These calculated values have been blurred a little, so none is exact

approximate HSE06 predicts that the Hf_Zr-Ti_Zr complex in monoclinic ZrO2 has a 0/-1 thermodynamic level (from VBM) of 3.61 eV.